The numbers that follow are not calculations or measurements: all are machine-learned estimates of what the specified method would give. Some random noise has been added.

For the 1NN complex of interstitial Zr with interstitial W in hafnon, HfSiO4, the defect-pair binding energy (all species neutral, positive for attraction) expected from ML-estimated HSE06 is about 0.8 eV.
The entry for the V3B2/Si(001) heterointerface hosting the Pd interstitial (remark: an idealized interface) records the ML-estimated r2SCAN interface segregation energy (referenced to the dopant inside the semiconductor, negative if the best interface site attracts it) as -2.0 eV.
The interstitial detachment energy (cost of moving the added interstitial far from the cluster, all species neutral) for a cluster of one Se substituted next to a vacancy in germanium after capturing the N_i defect, according to ML-estimated HSE06, is 2.9 eV.
The ML-estimated r2SCAN result for the dopant segregation energy (best interface site relative to the semiconductor interior, negative if the interface is preferred) of interstitial Ag at an interface site in the Mo3Ge/Si(110) stack (remark: an idealized interface) is about -1.99 eV.
With the ML-estimated HSE06 functional, the association energy (energy released on pairing, with all species neutral) for Ti occupying one Hf site immediately neighbouring a single Ru interstitial in polar orthorhombic HfO2 works out to 1.8 eV.
Estimated pairing energy (isolated neutral defects minus neutral pair, positive if bound) for a complex of the Na-on-Ga substitution and the vanadium interstitial at nearest-neighbour separation in GaP (ML-estimated HSE06): 3.17 eV.
If you need the binding energy (separated minus paired, all defects neutral) for Te at a site normally held by Se and F on the Se sublattice in adjacent positions in the monolayer MoSe2 lattice, ML-estimated HSE06 gives 0.5 eV.
Estimated neutral binding energy (referenced to the two isolated neutral defects, positive if pairing is favoured) for the nearest-neighbour configuration of one F atom in an interstitial position and the Mg_Si substitutional defect in SiGe, ordered as zinc blende (the real alloy is random) (ML-estimated HSE06): 1.5 eV.
The ML-estimated HSE06 value of the sequential binding energy (energy with which the preformed neutral cluster holds one further neutral interstitial) for the dopant-decorated vacancy Bi2V in germanium with interstitial Nb attached is about 2.0 eV.
For bulk hexagonal BN with O at an interstitial site sitting right next to one vanadium atom in an interstitial position, the neutral-pair binding energy expected from ML-estimated HSE06 is 4.4 eV.
